Rough figures, taken from calculations and perturbed at random

Task: estimate the approximate HSE06 result for the nearest-neighbour configuration of one La atom in place of a host Hf atom and Si substituting for Hf in polar orthorhombic HfO2 (remark: the host may rearrange around La_Hf–Si_Hf(+1)).
Answer: reaction energy gain for La_Hf(0) + Si_Hf(+1) → La_Hf–Si_Hf(+1) 0.89 eV

Task: estimate the approximate HSE06 result for the Cl_Se-Mo_W complex in 2H-WSe2 [P63/mmc].
Answer: pair binding energy (Cl_Se(+1) + Mo_W(0) → Cl_Se–Mo_W(+1)) 0 eV